Surrogate-model predictions

Task: estimate the ML-r2SCAN+rVV10 result for cubic LaRh₂(110) on a hexagonal Nb₃S₄(101̄0) substrate.
Answer: work per unit area to separate the interface into two free surfaces 2.31 J m⁻²

Task: estimate the ML-r2SCAN+rVV10 result for Pnnm RuP2(101) on Pnma LaLuO3(100).
Answer: work per unit area to separate the interface into two free surfaces 1.35 J m⁻²

Task: estimate the ML-r2SCAN+rVV10 result for cubic Pd₁₃Te₃(111) on an orthorhombic VB(010) substrate.
Answer: work per unit area to separate the interface into two free surfaces 4.45 J m⁻²

Q: What does ML-r2SCAN+rVV10 give for cubic MgAu(111) on a cubic Si(100) substrate (remark: this method failed a lab check: work of separation)?
A: The work per unit area to separate the interface into two free surfaces is 2.21 J m⁻².

Q: What does ML-r2SCAN+rVV10 give for rhombohedral LaCuO₃(101̄4) on an AlB2-type YSi₂(101̄1) substrate?
A: The work per unit area to separate the interface into two free surfaces is 3.34 J m⁻².

Task: estimate the ML-r2SCAN+rVV10 result for TiSi₂(010) (Cmcm) on a cubic Cu₃NbS₄(100) substrate (remark: this method failed a lab check: work of separation).
Answer: work per unit area to separate the interface into two free surfaces 1.54 J m⁻²

Q: What does ML-r2SCAN+rVV10 give for orthorhombic SiSe₂(100) on an orthorhombic FeP₂(001) substrate?
A: The work per unit area to separate the interface into two free surfaces is 0.57 J m⁻².

Q: What does ML-r2SCAN+rVV10 give for hcp Lu(101̄0) on a 1T-PtTe₂(0001) substrate?
A: The work per unit area to separate the interface into two free surfaces is 2.2 J m⁻².

Q: What does ML-r2SCAN+rVV10 give for hcp Os(0001) on a wurtzite CuI(0001)B substrate (remark: this method failed a lab check: work of separation)?
A: The work per unit area to separate the interface into two free surfaces is 1.68 J m⁻².

Q: What does ML-r2SCAN+rVV10 give for P-6m2 TaN(10-10) on P4mm PbTiO3(210) (remark: this method failed a lab check: work of separation)?
A: The work per unit area to separate the interface into two free surfaces is 1.4 J m⁻².

Task: estimate the ML-r2SCAN+rVV10 result for CrB-structured NbB(111) covered by Sr(001) (remark: this method has passed no lab check, and failed one on pairs that react).
Answer: reversible work per unit area to separate the interface into two free surfaces 1.75 J m⁻²

Task: estimate the ML-r2SCAN+rVV10 result for L12 VRh₃(110) on a tetragonal SnO₂(100) substrate (remark: this method failed a lab check: work of separation).
Answer: work per unit area to separate the interface into two free surfaces 2.98 J m⁻²

Task: estimate the ML-r2SCAN+rVV10 result for tetragonal YSi₂(101) on a cubic TaN(100) substrate.
Answer: work per unit area to separate the interface into two free surfaces 1.75 J m⁻²

Q: What does ML-r2SCAN+rVV10 give for C15 NdMg₂(100) on an orthorhombic ZrGe₂(010) substrate?
A: The work per unit area to separate the interface into two free surfaces is 2.65 J m⁻².

Q: What does ML-r2SCAN+rVV10 give for R-3m NaLuS2(10-14) on I41/a SrMoO4(001)?
A: The work per unit area to separate the interface into two free surfaces is 0.91 J m⁻².

Q: What does ML-r2SCAN+rVV10 give for CrB-type TaB(010) on a TiSi₂(111) (Fddd) substrate?
A: The work per unit area to separate the interface into two free surfaces is 4.24 J m⁻².

Task: estimate the ML-r2SCAN+rVV10 result for tetragonal Rb₂HgO₂(001) on an orthorhombic LaYO₃(100) substrate.
Answer: work per unit area to separate the interface into two free surfaces 0.31 J m⁻²

Task: estimate the ML-r2SCAN+rVV10 result for cubic MgAu(111) on a cubic BaMoO₃(110) substrate.
Answer: work per unit area to separate the interface into two free surfaces 1.19 J m⁻²

Task: estimate the ML-r2SCAN+rVV10 result for trigonal Sb₂Te(0001) on an orthorhombic CsS(101) substrate (remark: this method failed a lab check: work of separation).
Answer: work per unit area to separate the interface into two free surfaces 0.21 J m⁻²

Task: estimate the ML-r2SCAN+rVV10 result for hexagonal Pd₂Si(112̄1) on a cubic Pd₃Sn(111) substrate.
Answer: work per unit area to separate the interface into two free surfaces 2.98 J m⁻²

Task: estimate the ML-r2SCAN+rVV10 result for fcc Pb(110) on a hexagonal Tc(0001) substrate.
Answer: work per unit area to separate the interface into two free surfaces 2.32 J m⁻²

Q: What does ML-r2SCAN+rVV10 give for monoclinic CoGe(001) on a cubic Ge(111) substrate (remark: this method failed a lab check: work of separation)?
A: The work per unit area to separate the interface into two free surfaces is 2.82 J m⁻².

Task: estimate the ML-r2SCAN+rVV10 result for B2 TbMg(110) on an antifluorite Mg₂Si(111) substrate (remark: this method failed a lab check: work of separation).
Answer: work per unit area to separate the interface into two free surfaces 1.22 J m⁻²

Task: estimate the ML-r2SCAN+rVV10 result for monoclinic NbAs₂(201̄) on a tetragonal Sr₂TiO₄(110) substrate (remark: this method failed a lab check: work of separation).
Answer: work per unit area to separate the interface into two free surfaces 1.08 J m⁻²